Surrogate-model predictions for materials that may not exist (not first-principles results).

When amorphous yttrium niobium oxide (Nb/(Y+Nb) = 0.19) is calculated with ML-r²SCAN with HSE06's shift (remark: a learned potential made the glass; this method failed a lab check), the predicted Tauc bandgap E_g is 4.58 eV. When a ZrW2/InGaAs2 (110) Schottky contact is calculated with ML-r²SCAN with HSE06 band edges (remark: this method failed a lab check), the n-SBH is -0.16 eV. When dicalcium silicide (#225) (300 K) is calculated with ML-r²SCAN, the lattice contribution to thermal conductivity in the isotopically pure limit is 8.9 W/(m K). When the (0001) surface of Pa3Ti (#194) is calculated with ML-r²SCAN, the OOH adsorption energy (r2SCAN) is 1.75 eV. When Au6Ca2In3Pd (#166) is calculated with ML-r²SCAN, the plasma frequency ω_p is 5.07 eV. When BaBiHSe2 (#12) is calculated with ML-HSE06, the ε_∞ is 7.59. We ran ML-r²SCAN on the (20-1) surface of Ca8Al (C2/m) and found that its surface energy γ is 0.51 J m-2. We ran ML-r²SCAN on O4Se6Si5 (#20) (remark: without LO-TO splitting) and found that its highest Γ-point phonon frequency is 1121 cm-1. We ran ML-r²SCAN on Ni3Sn4 on O-terminated diamond(111) and found that its interface energy is -2.26 J m-2. When As2NiO6 (#15) is calculated with ML-HSE06, the ε_∞ is 3.19. We ran ML-r²SCAN on NNa2W (#156) and found that its predicted band gap is 0.00 eV. When amorphous As–S (44 at.% As and 56 at.% S) is calculated with an ML model of a learned potential, the specific mass is 3.06 g/cm3.